Ge<sub>2</sub>K<sub>2</sub>NiO<sub>6</sub> [C222<sub>1</sub>, orthorhombic], (110) slab
functional: ML-r²SCAN
ionization potential: 4.55 eV

Mg2GeO4 [P4122], (110) surface
functional: ML-r²SCAN
ionization potential: 6.19 eV

N<sub>5</sub>Na [Pnma, orthorhombic], (110) slab
functional: ML-r²SCAN
ionization potential: 6.27 eV

GeO<sub>8</sub>V<sub>4</sub> [F-43m, cubic], (100) slab
functional: ML-r²SCAN
ionization potential: 4.58 eV

RbNa3Li2As2 [P1], (01-1) surface
functional: ML-r2SCAN+rVV10
ionization potential: 2.43 eV

Al<sub>31</sub>BN<sub>32</sub> [Ccce, orthorhombic], (010) slab
functional: ML-r²SCAN
ionization potential: 5.19 eV

LaMgO2F [Pnma], (121) surface
functional: ML-r²SCAN
ionization potential: 5.75 eV

TiGeTe4 [Cmc21], (010) surface
functional: ML-r2SCAN+rVV10
ionization potential: 4.71 eV

Hg3Sb2Se6 [C2], (10-2) surface
functional: ML-r²SCAN
ionization potential: 5.57 eV

F<sub>30</sub>LiNiRh<sub>9</sub> [P-1, triclinic], (010) slab
functional: ML-r2SCAN+U
ionization potential: 7.59 eV

BeLiN [I4<sub>1</sub>/acd, tetragonal], (001) slab
functional: ML-r²SCAN
ionization potential: 3.11 eV

Na2HgSiTe4 [I-42m], (100) surface
functional: ML-r2SCAN+rVV10
ionization potential: 5.49 eV

Ca<sub>4</sub>OP<sub>2</sub> [I4/mmm, tetragonal], (101) slab
functional: ML-r2SCAN+rVV10
ionization potential: 2.89 eV

Sc2Nb5Rh3Se8O12 [Pmmn], (001) surface
functional: ML-r²SCAN
ionization potential: 5.88 eV

AgNb<sub>2</sub>NdO<sub>6</sub>Te [R3, rhombohedral], (10-11) slab
functional: ML-r²SCAN
remark: 4f levels left out
ionization potential: 5.40 eV

Ca3BeSi2Se8 [I-4], (100) surface
functional: ML-r2SCAN+rVV10
ionization potential: 5.98 eV